Estimated by a model fitted to DFT

Task: estimate the ML-estimated r2SCAN+rVV10 result for I4/mmm Sr2ZnN2(001) on Fm-3m CaTe(100).
Answer: interface separation energy 0.54 J/m2

Task: estimate the ML-estimated r2SCAN+rVV10 result for a Pb (001) coating on OsB2 (110) (ruthenium diboride type) (remark: this method has passed no lab check, and failed one on pairs that react).
Answer: work of interfacial separation per unit area 1.61 J/m2

Q: What does ML-estimated r2SCAN+rVV10 give for tetragonal BaMoO4 (001) with a cubic BaO (100) overlayer?
A: The interface separation energy is 0.66 J/m2.

Q: What does ML-estimated r2SCAN+rVV10 give for inverse perovskite Ti3InN (110) with a cubic YSb (100) overlayer?
A: The interface separation energy is 2.37 J/m2.

Task: estimate the ML-estimated r2SCAN+rVV10 result for I4/mmm Y2BiO2(001) on Pm-3m TbMg(110).
Answer: interface separation energy 1.99 J/m2

Task: estimate the ML-estimated r2SCAN+rVV10 result for Pm-3m TiTc(110) on Pm-3m ThRh3(110).
Answer: interface separation energy 4.59 J/m2

Task: estimate the ML-estimated r2SCAN+rVV10 result for orthorhombic Ti9Se2 (010) with an orthorhombic CrB (111) overlayer.
Answer: interface separation energy 3.02 J/m2

Task: estimate the ML-estimated r2SCAN+rVV10 result for B2 NdCd (100) with a cubic TiN (100) overlayer.
Answer: interface separation energy 1.63 J/m2